These calculated values have been blurred a little, so none is exact

approximate HSE06 run on m-HfO2, S on O's site next to W on Hf's site (remark: a level of S_O–W_Hf may be missing) finished: binding energy associated with S_O(+2) + W_Hf(+2) → S_O–W_Hf(+4) = -0.93 eV
approximate HSE06 run on cubic BN, Si on B's site next to Si on B's site finished: E(+2/+1) − E_VBM = 4.15 eV
approximate HSE06 run on InGaZnO4 in P2/m, aluminum at a zinc site paired with silicon at a gallium site, an ordered alloy finished: binding energy (positive if they attract) (Al_Zn(+1) + Si_Ga(+1) → Al_Zn–Si_Ga(+2)) = -0.69 eV
approximate r2SCAN run on Cu in Fm-3m, indium hopping via vacancies, fcc, on Cu's site, paired with a vacancy of Cu finished: migration enthalpy (in all three dimensions) = 0.45 eV
approximate HSE06 run on alpha-Al2O3 in R-3c, complex of the N-on-O substitution and interstitial H at nearest-neighbour separation finished: complex binding energy, N_O(0) + H_i(+1) → N_O–H_i(+1) = 1.04 eV
approximate HSE06 run on α-quartz SiO2, C_O-Mg_Si complex finished: transition level above valence band (0/-1) = 5.37 eV
approximate HSE06 run on wurtzite ZnO in P63mc, nearest-neighbour configuration of Cu at a site normally held by Zn and the H_i defect finished: charge-conserving binding energy for Cu_Zn(0) + H_i(+1) + e⁻ → Cu_Zn–H_i(0) = 1.5 eV
approximate HSE06 run on beta-Ga2O3, Ca_Ga-Si_Ga pair finished: charge-conserving binding energy for Ca_Ga(0) + Si_Ga(+1) → Ca_Ga–Si_Ga(+1) = 0.43 eV
approximate HSE06 run on alpha-quartz GeO2 in P3121, one N atom in place of a host O atom as a nearest neighbour of substitutional N on the O site finished: binding energy, neutral complex from neutral partners = 1.34 eV
approximate HSE06 run on 2H-MoS2, C on S's site finished: ε(0/-1) above the valence band maximum = 0.52 eV
approximate HSE06 run on hexagonal La2O3, complex of a single Hf atom replacing La and a single Ge atom replacing La at nearest-neighbour separation finished: fixed-charge binding energy (q = +2) = 0.22 eV
approximate HSE06 run on diamond (C), Mg on C's site next to a vacancy of C finished: transition level for -1/-2 relative to the VBM = 3.49 eV